Formula; Space group; System; Method; Remark; Result
monoclinic Ba₄W₃O₁₀; C2/m, monoclinic; -; ML-r2SCAN+U; -; ΔH_f -2.7 eV per atom
tetragonal Nb₂Mo; I4/mmm, tetragonal; (110) surface; ML-RPBE; -; DFT (RPBE) adsorption energy for H* -0.8 eV
cubic Mg₈Hg₄Te₉Se₃; P23, cubic; -; ML-HSE06+D3; -; ΔH_f -0.8 eV per atom
hexagonal Hf₆Ta₆MnSi₃; P-62m, hexagonal; -; ML-r2SCAN+rVV10; -; ΔH_f -0.4 eV per atom
trigonal Ca₁₃Zn₆Ni₂Ir₂; P312, trigonal; -; ML-DFT (r2SCAN); -; B_0 35 GPa
crystalline LuZr on amorphous ZrO2; -; -; ML-DFT (r2SCAN); "a learned potential made the glass; this method failed a lab check"; effective work function 3.5 eV
tetragonal CuGaS₂ (101) with a cubic CdS (110) overlayer, lattice match 2; -; -; ML-r2SCAN+rVV10; this method failed a lab check; work of separation W_sep 0.6 J m-2
orthorhombic Cd₂ScBS₅; Cmc2₁, orthorhombic; (100) surface, from the bulk band edges; ML-DFT (r2SCAN); -; ionisation energy 6.0 eV
SrMg4Zn3Ni4F24; P42nm; -; ML-r2SCAN+U and HSE06; -; low-frequency dielectric constant 6.1
Mg17CuAl11; Cm; -; ML-DFT (r2SCAN); -; predicted energy gap 0.0 eV
trigonal ordered Ba₀.₁₂₅Sr₀.₃₇₅Ca₀.₅O; P3, trigonal; -; ML-DFT (r2SCAN); -; elastic shear modulus 55 GPa
Ba₀.₅Sr₀.₅Hf₀.₅Sn₀.₅O₃–KNb₀.₂₅Sb₀.₇₅O₃ heterointerface, coherently strained to (001)-oriented LaInO₃; -; -; an ML model of a dielectric-dependent hybrid with spin–orbit coupling; this method failed a lab check; conduction-band edge of KNb₀.₂₅Sb₀.₇₅O₃ above that of Ba₀.₅Sr₀.₅Hf₀.₅Sn₀.₅O₃ -4.0 eV